Properties predicted by machine learning for materials that may not exist (not calculations):

compound  symmetry  system  method  remark  result
MgS  Fm$\bar{3}$m  $\mathrm{Sr_{S}}$  an ML model of the study of a defect (r2SCAN, against HSE06's band edges)  further charges may be stable  energy of formation of the defect with the Fermi energy at the gap centre, in the growth limit that favours it 3.44 eV
LaAlO$_{3}$  Cmcm  $\mathrm{Pd_{Al}}$, under the most favorable growth conditions for the defect  ML-r2SCAN with HSE06 band edges  further charges may be stable  energy of defect formation with the Fermi level at the gap centre 1.76 eV